Learned estimates of DFT results for real and hypothetical materials (not simulated directly)

magnesium gallium niobium oxide Mg2GaNbO6 (P21/c) by an ML model of an optimally tuned hybrid with spin-orbit coupling -> predicted VBM–CBM gap 5.68 eV